These calculated values have been blurred a little, so none is exact

InGaZnO4 (P2/m), Ga on Zn's site next to a vacancy of Zn, an ordered alloy by approximate HSE -> binding energy Eb (Fermi level at the conduction band minimum, positive = bound) 1.13 eV
HfO₂ (hafnia) (No. 29), Mg–La defect pair (MgHf–LaHf) by approximate HSE (remark: the host may rearrange around La_Hf–Mg_Hf(+2); the host may rearrange around La_Hf(+1); the host may rearrange around Mg_Hf(+1)) -> binding energy Eb (La_Hf⁺ + Mg_Hf⁺ ⇌ (La_Hf-Mg_Hf)²⁺, positive = bound) 0.94 eV
monoclinic zirconium dioxide (No. 14), O–Nb defect pair (Oᵢ–Nb_Zr) by approximate HSE -> binding energy Eb (neutral defects, positive = bound) 1.31 eV
wurtzite gallium(III) nitride (No. 186), O–Be defect pair (ON–BeGa) by approximate HSE -> binding energy Eb (Fermi level at the conduction band minimum, positive = bound) 1.08 eV
zinc-blende cadmium telluride (No. 216), As–As defect pair (AsTe–AsTe) by approximate HSE (remark: the host may rearrange around As_Te(+1)) -> binding energy Eb (As_Te⁺ + As_Te⁺ ⇌ (As_Te-As_Te)²⁺, positive = bound) 0.71 eV
cubic boron nitride, Si–O defect pair (SiB–ON) by approximate HSE -> binding energy Eb (O_N⁻ + Si_B⁺ ⇌ (O_N-Si_B)⁰, positive = bound) 1.52 eV
θ-aluminum oxide, N–Hf defect pair (NO–HfAl) by approximate HSE -> binding energy Eb (neutral defects, positive = bound) 3.69 eV
monoclinic gallium(III) oxide, O–Sn defect pair (Oᵢ–Sn_Ga) by approximate HSE (remark: Sn_Ga–O_i(+1) is lower with its parts further apart) -> binding energy Eb (Fermi level in the middle of the gap, positive = bound) -0.31 eV
wurtzite AlN (P63mc), Ca on Al's site next to Ga on Al's site by approximate HSE -> binding energy Eb (Ca_Al⁺ + Ga_Al⁰ ⇌ (Ca_Al-Ga_Al)⁺, positive = bound) 0.51 eV
2H-WS2 (P63/mmc), C on S's site next to C on S's site by approximate HSE -> binding energy Eb (Fermi level in the middle of the gap, positive = bound) 0.82 eV
CuAu-I ordered InGaAs2 (P-4m2), Be on Ga's site next to Zn on Ga's site, an ordered alloy by approximate HSE -> binding energy Eb (Be_Ga⁻ + Zn_Ga⁻ ⇌ (Be_Ga-Zn_Ga)²⁻, positive = bound) -0.4 eV
α-quartz SiO2 (P3221), Mg on Si's site next to interstitial H by approximate HSE -> binding energy Eb (Mg_Si⁻ + Hᵢ⁺ ⇌ (Mg_Si-Hᵢ)⁰, positive = bound) 2.59 eV